Machine-learning estimates, not calculations

[ML-predicted HSE06] diamond cubic Si (Fd-3m), Pd-on-Si substitution and Pd occupying one Si site on neighbouring sites (remark: shallow levels aren't counted): thermodynamic 0/-1 level above the valence band = 0.88 eV
[ML-predicted HSE06] 4H-SiC (P63mc), substitutional B on the Si site in the first coordination shell of the F_i defect: neutral complex dissociation energy = 3.51 eV
[ML-estimated HSE06] monoclinic HfO2, first-neighbour pair formed by F at an interstitial site and the La-on-Hf substitution: binding energy (positive if they attract) (Fermi level at the host's own trapped hole's level) = 1.34 eV
[ML-HSE06] wurtzite GaN, single Li interstitial in the first coordination shell of substitutional Sb on the Ga site (remark: shallow levels aren't counted): +3/+1 thermodynamic level (from VBM) = 2.82 eV
[surrogate HSE06] wurtzite ZnO (P63mc), Sn_Zn substitution next to a Be interstitial: binding energy associated with Sn_Zn(+2) + Be_i(+2) → Sn_Zn–Be_i(+4) = -1.81 eV
[ML-HSE06] ZrO2 (P21/c), 0 state of Fe on the Zr site paired with a Zr vacancy, monoclinic: migration barrier = 3.08 eV
[ML-HSE06] zircon-type ZrSiO4, P_Si-Zn_Si complex: binding energy with pair and constituents neutral = 5.21 eV
[surrogate r2SCAN] GaP (F-43m), -4 state of Ca_Ga bound to a nearest-neighbour Ga vacancy, zinc-blende: long-range migration barrier = 2.25 eV
[ML-predicted r2SCAN] AlN (P63mc), C migration by the interstitial mechanism, wurtzite, charge 0: rate-limiting migration barrier = 1.83 eV
[ML-HSE06] bixbyite In2O3 (Ia-3), Ta at a site normally held by In adjacent to a vacancy left by a missing O atom (remark: shallow levels aren't counted): transition level for +4/+2 relative to the VBM = 2.09 eV
[ML-estimated HSE06] sapphire (Al2O3), Cu interstitial beside a vacancy on the Al site (remark: shallow levels aren't counted): location of ε(-1/-2) above the valence band edge = 4.08 eV
[ML-predicted HSE06] cubic Y2O3 (Ia-3), P on the O site paired with a Ni_i interstitial (remark: shallow levels aren't counted): transition level above valence band (+5/+4) = 1.53 eV
[estimated HSE06] HfZrO4 (Pc), nearest-neighbor pair of interstitial manganese and silver substituting for zirconium, an ordered alloy: association energy for Ag_Zr(-2) + Mn_i(+4) → Ag_Zr–Mn_i(+2) = 2.86 eV
[ML-predicted HSE06] periclase (MgO), nearest-neighbour pair of Na substituting for Mg and one P atom in place of a host Mg atom (remark: shallow levels aren't counted): +2/0 level relative to the VBM = 3.3 eV
[ML-HSE06] In0.5Ga0.5As, with In and Ga in alternate (001) planes (the real alloy is mostly random), V_Ga defect adjacent to the Sn_Ga substitutional defect: binding energy (positive if they attract) (Sn_Ga(+1) + v_Ga(-3) → Sn_Ga–v_Ga(-2)) = 0.86 eV
[surrogate HSE06] cassiterite (SnO2), one Zn atom in place of a host Sn atom adjacent to the K-on-Sn substitution (remark: shallow levels aren't counted): thermodynamic charge transition level (-2/-3) from the valence band = 1.92 eV
[estimated HSE06] c-BN, Nb_B-Sc_B pair: energy gain upon Nb_B(+1) + Sc_B(0) → Nb_B–Sc_B(+1) = 0.46 eV
[ML-estimated HSE06] 2H-WS2 (P63/mmc), nearest-neighbor pair of a Ni interstitial and Mo on the W site: energy lowering upon pairing, Mo_W(0) + Ni_i(+1) → Mo_W–Ni_i(+1) = -0.08 eV
[surrogate HSE06] zinc-blende GaAs, Cl on As's site next to Sn on Ga's site: E_B (neutral) = 0.64 eV
[ML-estimated HSE06] α-quartz SiO2, As on the Si site paired with Y in place of one Si atom: binding energy (positive if they attract) (As_Si(+1) + Y_Si(0) → As_Si–Y_Si(+1)) = 0.75 eV
[ML-predicted HSE06] β-Ga2O3, Y-on-Ga substitution paired with Mo at a site normally held by Ga at nearest-neighbour distance: binding energy with the Fermi level at the host's own trapped hole's level = 0.02 eV
[surrogate HSE06] zinc-blende InP (F-43m), Lu_In substitution paired with a P atom occupying an In site (remark: shallow levels aren't counted): position of the +2/+1 level above the VBM = 0.93 eV
[estimated HSE06] zinc-blende BAs, 1NN complex of the Si_B substitutional defect with a single Se atom replacing As: binding energy of the complex formed via Se_As(-1) + Si_B(+1) → Se_As–Si_B(0) = 0.94 eV
[estimated HSE06] InGaZnO4 (P2/m), vacancy left by a missing Zn atom with Te substituting for O as its nearest neighbour, an ordered alloy: binding energy evaluated at the valence band's top = 4.47 eV